Output of a DFT surrogate:

With ML-r2SCAN+rVV10, we obtain for Ce (111) in contact with Re-terminated ReB2 (0001) (rhenium diboride type) (remark: this method failed a lab check) a work of separation (WoS) of 3.7 J/m^2.

With ML-r2SCAN, we obtain for In5Sc3O12 (R-3, rhombohedral) (at 300 K) an isotopically pure lattice thermal conductivity of 9 W/mK.